{"compound": "Al2Ti", "space_group": "I4/mcm, no. 140", "system": "(321) face", "method": "ML-DFT (r2SCAN)", "surface energy per unit area [J m⁻²]": 1.72}